Estimated by a model fitted to DFT

With surrogate r2SCAN meta-GGA, we obtain for diffusion of interstitial Hf in rhombohedral lithium tantalate [R3c] (2+ charge state) a migration barrier of 1.89 eV.
With ML-r2SCAN meta-GGA, we obtain for diffusion of the Cu_C-V_C complex in diamond-cubic carbon [Fd-3m] (1- charge state) a migration barrier of 8.57 eV.
Calculations on diffusion of interstitial Au in ordered zinc blende In0.5Ga0.5As [P-4m2] (1- charge state) with ML-r2SCAN meta-GGA yield a migration barrier of 0.56 eV.
With ML-r2SCAN meta-GGA, we obtain for P migration by the interstitial mechanism in MoS2 [P63/mmc] (bulk 2H, charge +3) a migration barrier of 1.32 eV.
Calculations on diffusion of the Ta_Ge-V_Ge complex in diamond-cubic germanium [Fd-3m] (2+ charge state) with ML-predicted HSE06 hybrid DFT yield a migration barrier of 1.57 eV.
With surrogate HSE06 hybrid DFT, we obtain for diffusion of interstitial Co in 4H-silicon carbide [P63mc] (1+ charge state) a migration barrier of 2.26 eV.
Calculations on Pt migration by the interstitial mechanism in BN [P63/mmc] (hexagonal, charge +1) with surrogate HSE06 hybrid DFT yield a migration barrier of 0.39 eV.
With surrogate r2SCAN meta-GGA, we obtain for diffusion of interstitial Te in zinc blende boron arsenide [F-43m] (2+ charge state) a migration barrier of 2.12 eV.
Calculations on diffusion of interstitial Si in bulk 2H-tungsten disulfide [P63/mmc] (neutral charge state) with surrogate r2SCAN meta-GGA yield a migration barrier of 0.95 eV.
Calculations on diffusion of the Fe_Au-V_Au complex in fcc gold [Fm-3m] with ML-r2SCAN meta-GGA yield a migration barrier of 0.52 eV.
Calculations on diffusion of interstitial Si in bulk 2H-tungsten diselenide [P63/mmc] (2+ charge state) with ML-estimated r2SCAN meta-GGA yield a migration barrier of 1.24 eV.
With ML-HSE06 hybrid DFT, we obtain for C migration by the interstitial mechanism in Al2O3 [C2/m] (θ-phase, charge +4) a migration barrier of 1.78 eV.
Calculations on vanadium migration by the interstitial mechanism in Y2O3 [Ia-3] (bixbyite, charge +3) with ML-predicted HSE06 hybrid DFT yield a migration barrier of 1.99 eV.
Calculations on diffusion of interstitial Pd in zinc blende ZnS [F-43m] (1+ charge state) with ML-predicted r2SCAN meta-GGA yield a migration barrier of 0.32 eV.
With ML-HSE06 hybrid DFT, we obtain for diffusion of interstitial Ru in rhombohedral yttrium oxyfluoride [R-3m] (4+ charge state) a migration barrier of 2.46 eV.
With ML-r2SCAN meta-GGA, we obtain for diffusion of interstitial Ta in ordered crystalline IGZO [P2/m] (4+ charge state) a migration barrier of 1.43 eV.